# Estimates from a network trained on simulations for real and hypothetical materials

With ML-HSE06+SOC, we obtain for the junction between Si and Al₀.₇₅Ga₀.₂₅As₀.₉₃₇₅Sb₀.₀₆₂₅, (001) orientation, at the in-plane lattice constant of Al₀.₈₇₅Ga₀.₁₂₅Sb (remark: this method failed a lab check) a valence-band offset (Si minus Al₀.₇₅Ga₀.₂₅As₀.₉₃₇₅Sb₀.₀₆₂₅) of 0.27 eV.